## Na₂Te₂ (space group P6₃/mmc)
ML-HSE06 results
electronic permittivity: 6.11

## W₅Se₄S₆ (space group R3m)
ML-r²SCAN results
electronic permittivity by r2SCAN: 11.1

## In₅SiBi₃O₁₄ (space group Cm)
ML-r²SCANh results
electronic permittivity: 4.40

## Na₄Sn₂S₆ (space group C2/m)
ML-r²SCAN results
electronic permittivity: 5.21

## In₄Hf₃O₁₂ (space group P1)
ML-r²SCAN results
electronic permittivity: 4.49

## K₃YSi₂Te₇ (space group P6₃/mmc)
ML-HSE06 results
electronic permittivity: 5.52

## SrAg₂SiS₄ (space group I222)
ML-HSE06 results
electronic permittivity: 5.45

## LiInSe2 (space group Pna21)
ML-r²SCAN results
electronic permittivity: 5.25

## Bi₅Nb₃O₁₆ (space group P2)
ML-r²SCAN results
electronic permittivity by r2SCAN: 5.88

## Ti₃F₈ (space group Cc)
ML-r²SCAN results
electronic permittivity by r2SCAN: 3.43

## ZnYCrO₄ (space group I4mm)
ML-HSE06 results
electronic permittivity: 4.40

## ZnCo₂Se₄ (space group Fd-3m)
ML-HSE06 results
electronic permittivity: 11.7

## ScSnTaO₆ (space group Cm)
ML-r²SCAN results
electronic permittivity: 4.49

## NdRhO₃ (space group Pnma)
ML-HSE06 results
electronic permittivity: 6.69

## W3TeO12 (space group P21/c)
ML-HSE06 results
electronic permittivity: 4.98

## YF3 (space group Pnma)
ML-r²SCAN results
electronic permittivity by r2SCAN: 2.53

## Sr₄ThSi₂Se₈S₂ (space group P1)
ML-HSE06 results
electronic permittivity: 5.49

## SnSb₂O₆F₂ (space group P-3)
ML-r²SCAN and r²SCAN+rVV10 results
electronic permittivity: 3.23

## K3Li2Cu3Ti4Se12 (space group C2/m)
ML-r²SCAN+U results
electronic permittivity: 10.1

## Ba₂Li₆PoS₇ (space group R3)
ML-r²SCAN results
electronic permittivity by r2SCAN: 4.91

## As₂Si₄O₁₁ (space group I-4m2)
ML-HSE06 results
electronic permittivity: 2.46

## BeZn₂WN₄ (space group Cmce)
ML-HSE06 results
electronic permittivity: 5.94

## BaMg₂(NbO₄)₂ (space group P-3)
ML-HSE06 results
electronic permittivity: 2.70

## Zr₂SiO₆ (space group C2/c)
ML-r²SCAN results
electronic permittivity by r2SCAN: 4.07